Machine-learning estimates, not calculations

We ran estimated r²SCAN+rVV10 on Fm-3m Ac(111)/R-3m RbDyS2(0001) (remark: this method failed a lab check: work of separation) and found that its work of separation is 0.15 J/m².
When P-3m1 HfTe2(0001)/Cmcm CaAg(010) is calculated with estimated r²SCAN+rVV10, the work of separation is 1.03 J/m².
We ran estimated r²SCAN+rVV10 on P4/mbm Mo3B2(100)/Cmcm BaCu4S3(021) (remark: this method failed a lab check: work of separation) and found that its work of separation is 2.39 J/m².
We ran estimated r²SCAN+rVV10 on Fd-3m LaMg2(111)/Pm-3m VTc(100) and found that its work of separation is 3.21 J/m².
We ran estimated r²SCAN+rVV10 on Ce(111)/α-MoB-structured MoB(112) (remark: this method has passed no lab check, and failed one on pairs that react) and found that its work of separation is 3.38 J/m².
We ran estimated r²SCAN+rVV10 on Fm-3m Pt(111) on I-42d CuGaTe2(110) (remark: this method failed a lab check: work of separation) and found that its work of separation is 2.03 J/m².
When Pnma Nb2C(201)/I41/amd CaCrO4(110) is calculated with estimated r²SCAN+rVV10 (remark: this method failed a lab check: work of separation), the work of separation is 2.3 J/m².
When Pm-3m ErMg(110) on Fm-3m NbC(100) is calculated with estimated r²SCAN+rVV10, the work of separation is 2.69 J/m².
We ran estimated r²SCAN+rVV10 on Pnma TiB(001)/I-42d AgGaSe2(101) (remark: this method failed a lab check: work of separation) and found that its work of separation is 2.68 J/m².
When P6/mmm SrPd5(0001)/Pm-3m NdZn(111) is calculated with estimated r²SCAN+rVV10, the work of separation is 3.95 J/m².
When P-6m2 TaN(10-10)/F-43m CdS(110) is calculated with estimated r²SCAN+rVV10 (remark: this method failed a lab check: work of separation), the work of separation is 0.46 J/m².
When Fd-3m LaPt2(111) on P-3m1 SrZn2As2(0001) is calculated with estimated r²SCAN+rVV10 (remark: this method failed a lab check: work of separation), the work of separation is 2.02 J/m².